Estimates, from a fitted model

Columns: ML-estimated thermal conductivity k [W/(m K)]; ML-estimated Debye temperature [K]; ML-estimated rigidity [GPa]; ML-estimated volume per atom [Å³/atom]
Pr(InO₂)₃ 4.65, 405, 62, 13.45
Fe4S2P3 7.8, 600, 125, 12.48
ZnGeO₃ 7.2, 491, 64, 10.09
O9Sn2Ta2 9.7, 500, 100, 11.80
TlLaS₂ 1.22, 195, 21.0, 28.5
Sr0.22Cd0.78F2 1.56, 321, 30.6, 13.58
TbGaO₃ 5.7, 511, 92, 11.34
TbYbNbBiO₇ 1.60, 370, 63, 13.35
LaAgSeO 1.76, 253, 34.4, 19.79
Hf₀.₉₆Te₀.₀₄O₂ 5.9, 460, 99, 11.55
TmO₀.₀₈S₀.₉₂ 24.2, 265, 56, 19.36
ErTlSnSe3 0.64, 181, 22.0, 27.8
AsCs3S4 0.77, 135, 5.9, 35.2
RbNa5O3 2.65, 391, 24.2, 15.86
Eu2Nb2TlF15 0.86, 235, 17.7, 15.85
In₄Bi₆S₁₅ 0.80, 207, 21.0, 23.9